Surrogate-model predictions:

[ML-r2SCAN meta-GGA] Ni8ZnSi2 (C2/m): average interband ε₂ between 800 and 2500 nm = 43.9
[ML-r2SCAN+rVV10] monoclinic K₃Na₂InS₆ (potassium sodium indium sulfide) (C2/m, No. 12): ρ = 2.66 g/cm3
[ML-r2SCAN meta-GGA] orthorhombic Ba-Ca-Sn-Au compound Ba₄Ca₄SnAu (Pnma, No. 62): bulk modulus = 16 GPa
[ML-r2SCAN meta-GGA] monoclinic V-Rh-Nb compound VRh₂Nb₃ (P2₁/m, No. 11): magnitude of the spin polarization at the Fermi level = 0.4 %
[ML-r2SCAN meta-GGA] rhombohedral Mn₄Cu₈Ir₃As (manganese copper iridium arsenide) (R3̄m, No. 166): elastic stiffness constant C11 = 274 GPa
[ML-r2SCAN meta-GGA] triclinic Ti₄Fe₄SO₉ (P1, No. 1): imaginary part of the relative permittivity at 633 nm = 5.2
[ML-r2SCAN meta-GGA] hexagonal Ti-Nb-Sn compound TiNbSn (P6₃/mmc, No. 194): magnetic moment = 0.000 μB/atom
[ML-r2SCAN meta-GGA] SrPo3 (C2/m): real part of the dielectric function at 633 nm = -2.7
[ML-r2SCAN+rVV10] AgPr3S5 (C2221) (remark: 4f levels left out): predicted lowest direct bandgap = 1.29 eV
[ML-r2SCAN+rVV10 with HSE06 band edges] Ga2S3 (Cc), Ga on S's site, in the growth that favours it most (remark: further charges may be stable): formation energy at the VBM for charge state 0 = 2.48 eV
[ML-r2SCAN meta-GGA] In3CoS6 (R3): magnetic ordering temperature in the mean-field approximation = 28 K
[ML-r2SCAN meta-GGA] Ca2LaZn6 (P6/mmm): average elastic wave velocity vm = 2.25 km s⁻¹